Estimates, from a fitted model

Columns: ML-estimated shear modulus [GPa]; ML-estimated bulk modulus [GPa]
Ni0.7Rh0.3 = 90, 210